Ag3TaTe4 in #215; ML-r²SCAN and r²SCAN+rVV10; static dielectric constant: 7
Sr2AgAs2 in C2/m; ML-r²SCAN+rVV10; estimated band gap: 0.0 eV
amorphous Zr0.44S0.24Se0.18Ge0.14; ML-r²SCAN+rVV10 (remark: a learned potential made the glass); density: 5.5 g/cm³
BrCaSbZn in #12; ML-DFT-HSE06; estimated band gap: 1.1 eV
O7Pt2Tl2 in #227, (211) surface plane; ML-RPBE; adsorption energy of Cl by RPBE: -0.5 eV
NiS2Sc2 in #139, (102) surface plane; ML-DFT-r2SCAN; work function: 3.6 eV
Al2Ba3Sb4 in #12, Sb_i diffusion, path: the easiest; ML-r²SCAN on a learned potential's paths; migration barrier: 0.5 eV
AgAsCdS3 in #8; ML-DFT-HSE06; electronic permittivity: 6.4